Estimated by a model fitted to DFT

estimated HSE06 gives the Cl-on-O substitution immediately neighbouring one N atom in place of a host O atom in bixbyite Sc2O3 a binding energy for all-neutral constituents of 3.43 eV.
ML-HSE06 gives the nearest-neighbour configuration of substitutional Re on the Hf site and one S atom in place of a host O atom in monoclinic HfO2 (remark: shallow levels aren't counted) a transition level above valence band (+5/+3) of 1.23 eV.
estimated HSE06 predicts that the N_i defect as a nearest neighbour of the Be-on-Si substitution in 3C-SiC (remark: shallow levels aren't counted) has a thermodynamic 0/-1 level above the valence band of 1.39 eV.
surrogate r2SCAN gives the Ag interstitial in the +1 charge state in wurtzite GaN an energy barrier for diffusion (excluding formation) of 0.8 eV.